# Estimates from a network trained on simulations for known or invented materials

Compound & Method & φBn [eV] \\
\hline
film of Sb(0001) on LiTaO3(10−10) (lithium niobate structure) & ML-r2SCAN+rVV10 with HSE06 band edges & 1.78 \\
film of W(110) on NaTaO3(010) (orthorhombic perovskite structure) & ML-r2SCAN+rVV10 with HSE06 band edges & 0.11 \\